Surrogate-model predictions

Within ML-r2SCAN+rVV10, a F$\bar{4}$3m HoNiSb(110)/Pm$\bar{3}$m CsPbCl$_{3}$(110) junction is found to have a work of separation of 1.1 J/m².
Within ML-r2SCAN+rVV10, a P4/mbm Ta$_{3}$B$_{2}$(111)/P$\bar{3}$m1 Ti$_{2}$O(01$\bar{1}$1) junction is found to have a work of separation of 4.4 J/m².
Within ML-r2SCAN+rVV10, a P4/mbm Hf$_{3}$Ge$_{2}$(110)/C2/c LiTa$_{3}$O$_{8}$(110) junction (remark: this method failed a lab check: work of separation) is found to have a work of separation of 1.8 J/m².
Within ML-r2SCAN+rVV10, a Fd$\bar{3}$m Si(100)/Cmc2$_{1}$ SrBi$_{2}$Ta$_{2}$O$_{9}$(100) junction is found to have a work of separation of 2.6 J/m².
R-3m Sb2Te3(0001) on F-43m ZnTe(111)A was studied in ML-r2SCAN+rVV10, where its work of separation equals 0.4 J/m².
Within ML-r2SCAN+rVV10, P-62m TaN(10-10) on Im-3m Li(110) is found to have a work of separation of 3 J/m².
Within ML-r2SCAN+rVV10, a Fm$\bar{3}$m LaS(100)/I$\bar{4}$2d AgGaSe$_{2}$(101) junction (remark: this method failed a lab check: work of separation) is found to have a work of separation of 1.3 J/m².
Within ML-r2SCAN+rVV10, the cubic Cu3TaSe4 (110)/cubic Rb2PtCl6 (110) interface is found to have a work of separation of 0.4 J/m².